## BiS3Tm (R-3m, rhombohedral), (0001) facet
ML-r²SCAN+U+rVV10 results
remark: 4f levels left out
valence band maximum below the vacuum level: 6.86 eV